crystal & symmetry & theory & result \\
\hline
Sc4ZnCoNiIr & P2/m & ML-DFT (r2SCAN) & interband ε2 (1.5 eV) 16.9 \\
ZnGaInTe4 & I-4 & ML-r2SCAN+rVV10 and r2SCAN & hole polaron mass 0.42 m_e \\
TeO2(OH)2 & Pbca & ML-r2SCAN+rVV10 & distance to the next valence band 0.003 eV \\
Sr2MgTiC & P4/mmm & ML-DFT (r2SCAN) & absorption of a small sphere in water (400 to 700 nm) 25.6 μm²/μm³ \\
Pb3Fe2I2 & C2/m & ML-r2SCAN+rVV10 & hole density of states mass 2.92 m_e \\
NaGe3B3TiO12 & R3 & ML-r2SCAN+U & elastic constant (C33) 87 GPa \\
PtInAl & C2/m & ML-DFT (r2SCAN) & sunlight absorbed by an opaque piece 34.3 % \\
KBaInTe2 & P2 & ML-r2SCAN+U and HSE06 & ionic permittivity 5.9 \\